Values estimated by a neural network for known or invented materials.

crystal & functional & remark & n-SBH [eV] \\
\hline
MnSi/ZnO(0001) & ML-r²SCAN with HSE06 band edges & this method failed a lab check & -0.52 \\